{"compound": "Fr2HF4", "space_group": "P4/mmm", "method": "ML-r2SCAN meta-GGA", "valence-band hole effective mass [m_0]": 10.3}